Learned estimates of DFT results for known or invented materials (not simulated directly)

ML-r2SCAN with HSE06 band edges run on RbBS3 in P21/c, interstitial Al, in the growth that favours it most (remark: further charges may be stable) finished: energy of defect formation with the Fermi level at the gap centre = 3.42 eV
ML-HSE run on C2Ca2F9Sc3Sn in P2_1 finished: electronic dielectric constant = 3.45
ML-r2SCAN+rVV10 run on bilayer LiIO2F4 (remark: this method failed a lab check) finished: ideal work of separation = 0.311 J/m²
ML-HSE06 with spin–orbit coupling run on GaAs0.5Sb0.5/In0.4375Al0.5625As0.5P0.5 on GaAs(001) (remark: this method failed a lab check) finished: ΔE_v (GaAs0.5Sb0.5 relative to In0.4375Al0.5625As0.5P0.5) = 1.10 eV
ML-r2SCAN+rVV10 run on Au (111) bonded to NbB (010) (remark: this method failed a lab check) finished: work of separation W_sep = 3.63 J/m²
ML-r2SCAN+rVV10 with HSE06 band edges run on hexagonal AuSn (0001)/cubic SnTe (111) Schottky contact (remark: this method failed a lab check) finished: φ_Bn = 0.33 eV
ML-r2SCAN+rVV10 run on amorphous S-Se-Ge-Zr (25 at.% Se, 24 at.% Ge and 20 at.% Zr, balance S) (remark: a learned potential made the glass) finished: E_form = -0.72 eV per atom
ML-r²SCAN run on SnIrTe in P21/c finished: electronic dielectric constant = 19.3
ML-r²SCAN run on amorphous Fe-Al-Zr-Si (13 at.% Al, 10 at.% Zr and 5 at.% Si, balance Fe) (remark: a learned potential made the glass; the modulus is about 15% above a fully relaxed glass's) finished: Young's modulus = 132 GPa
ML-r2SCAN+rVV10 with HSE06 band edges run on Be2SeTe in P-4m2, vacancy on the beryllium sublattice (remark: further charges may be stable) finished: charge-state transition level (0/-1) referenced to the VBM = 0.50 eV
ML-HSE06 with spin–orbit coupling run on In0.125Ga0.875As/AlAs0.375P0.625 on GaP(001) (remark: this method failed a lab check) finished: ΔE_c (AlAs0.375P0.625 relative to In0.125Ga0.875As) = -0.35 eV
ML-r²SCAN run on thorium indium carbide Th3In2C in Cmmm, (151) surface plane finished: E_vac − E_F = 3.19 eV
ML-r²SCAN run on GeV2O7 in I-4c2 finished: m_h = 4.0 m_0
ML-r2SCAN+rVV10 run on Ag(001) on VN(110) (rock salt structure) (remark: this method failed a lab check) finished: work of separation W_sep = 1.95 J/m²
ML-HSE run on Zn2SiO4 in I-42d, Al on Zn's site (remark: further charges may be stable) finished: charge-state transition level (+1/0) referenced to the VBM = 4.78 eV
ML-r²SCAN run on cobalt aluminum oxide CoAlO3 in R-3 finished: electron effective mass m* = 3.0 m_0
ML-r2SCAN+rVV10 run on BiPd24Sn3Te27 in Ibam (remark: without LO-TO splitting) finished: highest phonon wavenumber at q = 0 (without LO–TO splitting) = 208 cm⁻¹
ML-r2SCAN+D3 run on amorphous Te-As-Sb (17 at.% As and 7 at.% Sb, balance Te) (remark: a learned potential made the glass) finished: estimated energy gap excluding band tails = 0.88 eV
ML-r2SCAN+rVV10, without spin-orbit coupling, averaged at 300 K, over all directions run on PrCrO3 in Pnma finished: ⟨m_h*⟩ = 4.4 m_0
ML-r2SCAN+rVV10 with HSE06 band edges run on I4/mcm W5Si3(110) on Pnma GdScO3(110) (remark: this method failed a lab check; 4f levels left out) finished: φ_Bn = 2.57 eV
ML-r2SCAN+rVV10 run on Br2Cl4In2Os in C2/m finished: electron effective mass m* = 4.4 m_0
ML-r²SCAN run on Cs2F15LaRb4Y2 in P4/mmm finished: electron effective mass m* = 0.61 m_0
ML-r²SCAN run on HfSiO4 covered by largely disordered YRe (remark: a learned potential made the glass) finished: work of adhesion W_ad for rigid separation = 3.46 J/m²
an ML model of the study of adsorption in HSE06+D4 (starting from r2SCAN+rVV10's structures) run on gallium tin telluride Ga2SnTe in I-42d, (101) surface plane finished: energy of adsorption of sulfur from D4-corrected HSE06 = -0.69 eV